Sr(001) on SiO2(111) (α-cristobalite structure) by ML-r2SCAN+rVV10 (remark: this method failed a lab check) => work of separation 1.57 J/m²
Bi (0001)/NbC (001) interface by ML-r2SCAN+rVV10 (remark: this method failed a lab check) => work of separation 0.67 J/m²
Cu3Au (111)/PbF2 (110) interface by ML-r2SCAN+rVV10 (remark: this method failed a lab check) => work of separation 0.53 J/m²
Pt (001)/BeAl2O4 (100) interface by ML-r2SCAN+rVV10 (remark: this method failed a lab check) => work of separation 1.84 J/m²
Bi (0001)/TaN-terminated Ta2N (−12−11) interface by ML-r2SCAN+rVV10 (remark: this method failed a lab check) => work of separation 1.52 J/m²
V(110) on TiAl-ended Ti3AlC(001) (antiperovskite structure) by ML-r2SCAN+rVV10 (remark: this method failed a lab check) => work of separation 3.63 J/m²
Os(0001) on NaCl(110) (rock salt structure) by ML-r2SCAN+rVV10 (remark: this method failed a lab check) => work of separation 0.60 J/m²
Ru (0001)/LiGaO2 (010) interface by ML-r2SCAN+rVV10 (remark: this method failed a lab check) => work of separation 1.71 J/m²
Sr (001)/B-terminated MgB2 (10−14) interface by ML-r2SCAN+rVV10 (remark: this method failed a lab check) => work of separation 1.57 J/m²
Re(0001) on Mo-ended Mo2B(001) (CuAl2 structure) by ML-r2SCAN+rVV10 (remark: this method failed a lab check) => work of separation 5.70 J/m²
NiAl(110) on Ti-ended Ti5Si3(0001) (Mn5Si3 structure) by ML-r2SCAN+rVV10 (remark: this method failed a lab check) => work of separation 2.99 J/m²
Fe (110)/LaAlO3 (11−20) interface by ML-r2SCAN+rVV10 (remark: this method failed a lab check) => work of separation 1.74 J/m²
Cu(001) on Nb-ended NbB2(0001) (aluminium diboride structure) by ML-r2SCAN+rVV10 (remark: this method failed a lab check) => work of separation 4.33 J/m²
K(110) on Zr-ended CaZrO3(010) (orthorhombic perovskite structure) by ML-r2SCAN+rVV10 (remark: this method failed a lab check) => work of separation 0.59 J/m²
TiAl (101)/Li2O (110) interface by ML-r2SCAN+rVV10 (remark: this method failed a lab check) => work of separation 1.43 J/m²
Ta(110) on Pd2Si(0001) (Fe2P structure) by ML-r2SCAN+rVV10 (remark: this method failed a lab check) => work of separation 3.89 J/m²
Be(0001) on Sr-ended SrZrO3(101) (orthorhombic perovskite structure) by ML-r2SCAN+rVV10 (remark: this method failed a lab check) => work of separation 1.18 J/m²
Ir (111)/MgGa2O4 (001) interface by ML-r2SCAN+rVV10 (remark: this method failed a lab check) => work of separation 1.03 J/m²
Ti (0001)/Al-terminated Ta2AlC (0001) interface by ML-r2SCAN+rVV10 (remark: this method failed a lab check) => work of separation 4.16 J/m²
CuZn (110)/LiNbO3 (11−20) interface by ML-r2SCAN+rVV10 (remark: this method failed a lab check) => work of separation 0.76 J/m²
Au(001) on MgF2(101) (rutile structure) by ML-r2SCAN+rVV10 (remark: this method failed a lab check) => work of separation 0.45 J/m²
Re (0001)/B-terminated Mo2B (001) interface by ML-r2SCAN+rVV10 (remark: this method failed a lab check) => work of separation 5.27 J/m²
Fe (110)/Ti2N (110) interface by ML-r2SCAN+rVV10 (remark: this method failed a lab check) => work of separation 3.57 J/m²
AgMg (110)/quartz-type SiO2 (0001) interface by ML-r2SCAN+rVV10 (remark: this method failed a lab check) => work of separation 0.22 J/m²